Neural-network predictions for materials that may not exist (not calculations).

Task: estimate the ML-r2SCAN with HSE06 band edges result for the La_{Ca} defect in Ca2PdO4 (Pbam, orthorhombic) (remark: further charges may be stable).
Answer: (+/0) charge transition level above the VBM 1.70 eV